Neural-network predictions for materials that may not exist

1. Sc3Ta8O26 [P-1]: ML-r2SCAN+U effective mass of electrons 7.0 mₑ